1. Ru(0001)/1L-GeS: ML-r²SCAN+rVV10 ideal work of separation (unrelaxed) 2.50 J/m²